Surrogate-model predictions

zinc-blende ZnTe, Pd in interstitial configuration in the 0 charge state / ML-HSE06 / migration barrier 0.4 eV
h-BN, nearest-neighbour pair of the Li_i defect and the La-on-B substitution / estimated HSE06 (remark: shallow levels aren't counted) / E(+2/+1) − E_VBM 0.36 eV